Surrogate-model predictions

We ran ML-estimated r²SCAN+rVV10 on the tantalum nitride (100) (Fm3̄m)/VNi₃ (001) (I4/mmm) interface and found that its ideal work of separation is 3.4 J/m2. We ran ML-estimated r²SCAN+rVV10 on the platinum (100) (Fm3̄m)/lanthanum lutetium oxide (100) (Pnma) interface (remark: this method failed a lab check: work of separation) and found that its ideal work of separation is 1.9 J/m2. We ran ML-estimated r²SCAN+rVV10 on the lanthanum oxychloride (001) (P4/nmm)/copper aluminum oxide (101̄0) (P6₃/mmc) interface and found that its ideal work of separation is 0.3 J/m2. We ran ML-estimated r²SCAN+rVV10 on the Sc₅Ge₃ (101̄0) (P6₃/mcm)/sodium sulfide (110) (Fm3̄m) interface (remark: this method failed a lab check: work of separation) and found that its ideal work of separation is 1.2 J/m2. We ran ML-estimated r²SCAN+rVV10 on the palladium monosilicide (101) (Pnma)/Ti₆O (0001) (P3̄1c) interface and found that its ideal work of separation is 4 J/m2. We ran ML-estimated r²SCAN+rVV10 on the Ti₃InN (110) (Pm3̄m)/Hf₃Ge₂ (110) (P4/mbm) interface and found that its ideal work of separation is 4 J/m2. When the dititanium nitride (210) (P4₂/mnm)/La₁₀Si₈O₃ (101̄0) (P6/mmm) interface is calculated with ML-estimated r²SCAN+rVV10, the ideal work of separation is 2.6 J/m2. We ran ML-estimated r²SCAN+rVV10 on the hafnium (101̄1) (P6₃/mmc)/OsAl₂ (110) (I4/mmm) interface (remark: this method failed a lab check: work of separation) and found that its ideal work of separation is 4.1 J/m2. When P63/mmc Ho(0001) on Pm-3m VTc(100) is calculated with ML-estimated r²SCAN+rVV10, the ideal work of separation is 4.2 J/m2. We ran ML-estimated r²SCAN+rVV10 on the vanadium nitride (100) (Fm3̄m)/dicobalt boride (110) (I4/mcm) interface and found that its ideal work of separation is 3.5 J/m2. When the PtCoO₂ (0001) (R3̄m)/nickel titanate (0001) (R3̄) interface is calculated with ML-estimated r²SCAN+rVV10 (remark: this method failed a lab check: work of separation), the ideal work of separation is 2.9 J/m2. We ran ML-estimated r²SCAN+rVV10 on the RbErS₂ (101̄4) (R3̄m)/indium arsenide (110) (F4̄3m) interface and found that its ideal work of separation is 0.5 J/m2.